Task: estimate the ML-r²SCAN result for Ra3Bi2O6 (space group I4/mmm).
Answer: conduction-band effective mass 0.40 m₀

Q: What does ML-r2SCAN+rVV10 give for C12H19BO4 (space group Pna21)?
A: The conduction-band effective mass is 7.2 m₀.

Q: What does ML-r²SCAN give for Tb2O2Se (space group I4/mmm)?
A: The conduction-band effective mass is 1.33 m₀.

Q: What does ML-r2SCAN+rVV10 give for orthorhombic PdTlCsCl4 (space group Pmmm, orthorhombic)?
A: The conduction-band effective mass is 1.07 m₀.

Task: estimate the ML-r2SCAN+rVV10 result for tetragonal CrSc3K3P7S22 (space group I-4, tetragonal).
Answer: conduction-band effective mass 14.6 m₀

Q: What does ML-r2SCAN+rVV10 give for orthorhombic Al5Ga2RbO2N6 (space group Cmc21, orthorhombic)?
A: The conduction-band effective mass is 0.35 m₀.

Task: estimate the ML-r²SCAN result for orthorhombic MnSc2O5 (space group Cmcm, orthorhombic).
Answer: conduction-band effective mass 2.66 m₀

Q: What does ML-r2SCAN+rVV10 give for Ca6N3I2Cl (space group P-3m1)?
A: The conduction-band effective mass is 0.62 m₀.